Estimated by a model fitted to DFT

| compound | space group | system | theory | result |
|---|---|---|---|---|
| hexagonal La2O3 | P-3m1 | Mo on La's site next to a vacancy of O | ML-HSE06 hybrid DFT | binding energy (positive if they attract) (Mo_La(0) + v_O(0) → Mo_La–v_O(0)) 0.68 eV |
| theta-alumina | - | complex of chlorine replacing oxygen and arsenic replacing aluminum | ML-HSE06 hybrid DFT | binding energy (positive if they attract) (As_Al(0) + Cl_O(+1) → As_Al–Cl_O(+1)) 0.61 eV |
| ZB indium phosphide | - | complex of interstitial nitrogen and fluorine replacing phosphorus | ML-HSE06 hybrid DFT | binding energy (positive if they attract) (F_P(+1) + N_i(-1) → F_P–N_i(0)) 1.81 eV |
| monoclinic gallium oxide | - | complex of sulfur replacing oxygen and carbon replacing gallium | ML-HSE06 hybrid DFT | binding energy (positive if they attract) (C_Ga(+1) + S_O(+4) → C_Ga–S_O(+5)) 0.86 eV |
| wurtzite zinc oxide | - | complex of phosphorus replacing oxygen and carbon replacing oxygen | ML-HSE06 hybrid DFT | binding energy (positive if they attract) (Fermi level at the conduction band's bottom) 0.4 eV |
| monoclinic hafnium oxide | - | complex of interstitial fluorine and arsenic replacing oxygen | ML-predicted HSE06 hybrid DFT | binding energy (positive if they attract) (Fermi level at the host's own trapped hole's level) 1.19 eV |
| diamond cubic silicon | - | complex of interstitial nitrogen and a substitutional palladium dopant | surrogate HSE06 hybrid DFT | binding energy (positive if they attract) (between neutral defects) 1.4 eV |
| ordered Hf$_{0.5}$Zr$_{0.5}$O$_2$ | Pc | complex of interstitial nitrogen and antimony replacing hafnium, ordered mixed crystal | surrogate HSE06 hybrid DFT | binding energy (positive if they attract) (Sb_Hf(+1) + N_i(+2) → Sb_Hf–N_i(+3)) -0.15 eV |
| 2H-tungsten disulfide | P6$_3$/mmc | complex of a tungsten vacancy and silicon replacing tungsten | surrogate HSE06 hybrid DFT | binding energy (positive if they attract) (Si_W(-2) + v_W(-1) → Si_W–v_W(-3)) 0.03 eV |
| alpha-quartz germanium dioxide | P3$_1$21 | complex of phosphorus replacing germanium and gallium replacing germanium | ML-predicted HSE06 hybrid DFT | binding energy (positive if they attract) (Ga_Ge(-1) + P_Ge(+1) → Ga_Ge–P_Ge(0)) 1.04 eV |
| rhombohedral perovskite lanthanum aluminate | - | complex of interstitial nickel and tantalum replacing lanthanum | ML-estimated HSE06 hybrid DFT | binding energy (positive if they attract) (Ta_La(-1) + Ni_i(0) → Ta_La–Ni_i(-1)) 1.21 eV |
| cubic Y2O3 | Ia-3 | Se on O's site next to Zn on Y's site | surrogate HSE06 hybrid DFT | binding energy (positive if they attract) (Fermi level at mid-gap) 1.25 eV |
| zinc-blende GaP | F-43m | Be on Ga's site next to O on P's site | ML-estimated HSE06 hybrid DFT | binding energy (positive if they attract) (between neutral defects) 2.29 eV |
| diamond-cubic Ge | Fd-3m | As on Ge's site next to Te on Ge's site | ML-predicted HSE06 hybrid DFT | binding energy (positive if they attract) (As_Ge(+1) + Te_Ge(+2) + 2 e⁻ → As_Ge–Te_Ge(+1)) 0.29 eV |
| α-gallium nitride | - | complex of a nitrogen self-interstitial and yttrium replacing gallium | ML-estimated HSE06 hybrid DFT | binding energy (positive if they attract) (Fermi level at mid-gap) 0.03 eV |
| C | Fd-3m | Cu on C's site next to interstitial H | ML-predicted HSE06 hybrid DFT | binding energy (positive if they attract) (Cu_C(-2) + H_i(0) → Cu_C–H_i(-2)) 2.74 eV |
| 4H-SiC | P63mc | Te on Si's site next to interstitial Mn | ML-estimated HSE06 hybrid DFT | binding energy (positive if they attract) (Te_Si(+1) + Mn_i(0) → Te_Si–Mn_i(+1)) 0.89 eV |
| α-quartz silica | - | complex of an oxygen vacancy and strontium replacing silicon | estimated HSE06 hybrid DFT | binding energy (positive if they attract) (Fermi level at the valence band's top) 2.26 eV |
| InGaZnO$_4$ (IGZO) | P2/m | complex of sulfur replacing oxygen and gallium on the zinc site, ordered mixed crystal | ML-HSE06 hybrid DFT | binding energy (positive if they attract) (Ga_Zn(+1) + S_O(0) → Ga_Zn–S_O(+1)) 0.01 eV |
| CuAu-I ordered In$_{0.5}$Ga$_{0.5}$As | - | complex of lanthanum replacing gallium and beryllium replacing gallium, ordered mixed crystal | surrogate HSE06 hybrid DFT | binding energy (positive if they attract) (between neutral defects) 0.2 eV |
| bixbyite In2O3 | Ia-3 | Ti on In's site next to W on In's site | ML-HSE06 hybrid DFT | binding energy (positive if they attract) (Ti_In(+1) + W_In(+3) → Ti_In–W_In(+4)) -0.75 eV |
| β-silicon nitride | - | complex of interstitial beryllium and yttrium replacing silicon | ML-HSE06 hybrid DFT | binding energy (positive if they attract) (Fermi level at the valence band's top) 1.18 eV |
| 2H-WSe2 | P63/mmc | Hf on W's site next to interstitial W | estimated HSE06 hybrid DFT | binding energy (positive if they attract) (between neutral defects) 3.36 eV |
| alpha-tin monoxide | P4/nmm | complex of scandium replacing tin and sodium replacing tin | ML-estimated HSE06 hybrid DFT | binding energy (positive if they attract) (Fermi level at the conduction band's bottom) -0.21 eV |